Sr₂RuIn₃Al₄ in P4̄m2; ML-r2SCAN; plasma frequency: 3.84 eV
amorphous Zn54In18Ga16Nb12 oxide; ML-r2SCAN (remark: a learned potential made the glass); static dielectric constant: 15.4
1L-antimonene contacted by Pt (100); ML-r2SCAN+rVV10; unrelaxed work of separation W_sep: 2.43 J m⁻²
Mn₂Fe₂BSb₂ in I4/m, neutral vacancy on the Fe sublattice (VFe), Fe-rich conditions; ML-r2SCAN; E_f: 0.82 eV
a-Sb₃₃Ge₁₅Se₅₂; ML-r2SCAN (remark: a learned potential made the glass); static dielectric constant: 22.6
CsRb₂GeF₇ in P4/mbm, F vacancy (V_{F}) diffusion, ion charge: 1, path: the easiest; ML-HSE06 on a learned potential's paths; activation barrier for hopping: 0.14 eV
K₈Li₈Bi₇InCl₄₀ (11̄1) surface in P1̄; ML-r2SCAN; surface energy per unit area: 0.16 J m⁻²
a-Sb₁₈Te₂₃Si₅₉; ML-r2SCAN (remark: a learned potential made the glass); static dielectric constant: 17.2